ML estimates for real and hypothetical materials (not simulated directly):

| Formula | Symmetry | Theory | Remark | top zone-centre optical mode [cm-1] |
|---|---|---|---|---|
| strontium tantalum nitride Sr₂TaN₃ | C2/m | ML-r2SCAN | without LO-TO splitting | 795 |